1. triclinic Ba2Ra2In6O13 (barium radium indium oxide) (space group P1, triclinic): ML-r2SCAN meta-GGA piezoelectric coefficient d33 maximized over crystal orientation 10 pC/N